# Learned estimates of DFT results for materials that may not exist (not simulated directly)

Formula & Space group & Theory & Magnetization [T] \\
\hline
V$_{4}$Fe$_{3}$Ni & No. 47 & ML-r2SCAN & 0.267 \\